- amorphous SixHf1−xO2 (x = 0.7) on an indium arsenide substrate: ML-r2SCAN with hybrid band edges (remark: a learned potential made the glass; this method failed a lab check) ΔE_c (Si0.7Hf0.3O2 relative to InAs) 4.7 eV
- amorphous Hf0.8Al0.2O1.9 on a 4H-SiC substrate: ML-r2SCAN with hybrid band edges (remark: a learned potential made the glass; this method failed a lab check) ΔE_c (Hf0.8Al0.2O1.9 relative to 4H-SiC) 1.0 eV
- amorphous Y0.6Dy0.4O1.5 on a gallium nitride substrate: ML-r2SCAN with hybrid band edges (remark: a learned potential made the glass; this method failed a lab check; 4f levels left out) ΔE_c (Y0.6Dy0.4O1.5 relative to GaN) 1.3 eV
- amorphous Si0.9Nb0.1O2.05 on InGaAs2: ML-r2SCAN with hybrid band edges (remark: a learned potential made the glass; this method failed a lab check) ΔE_c (Si0.9Nb0.1O2.05 relative to InGaAs2) 3.6 eV
- amorphous Si0.9Al0.1O1.67N0.19 on GaN: ML-r2SCAN with hybrid band edges (remark: a learned potential made the glass; this method failed a lab check) ΔE_c (Si0.9Al0.1O1.67N0.19 relative to GaN) 3.8 eV
- amorphous NbO1.82N0.45 on a gallium nitride substrate: ML-r2SCAN with hybrid band edges (remark: a learned potential made the glass; this method failed a lab check) ΔE_c (Nb1O1.82N0.45 relative to GaN) 0.4 eV
- amorphous Si0.8Er0.2O1.9 on Ge: ML-r2SCAN with hybrid band edges (remark: a learned potential made the glass; this method failed a lab check; 4f levels left out) ΔE_c (Si0.8Er0.2O1.9 relative to Ge) 4.0 eV
- amorphous dysprosium oxide on a single-layer tungsten diselenide substrate: ML-r2SCAN with hybrid band edges (remark: a learned potential made the glass; this method failed a lab check; 4f levels left out) ΔE_c (Dy2O3 relative to WSe2) 2.5 eV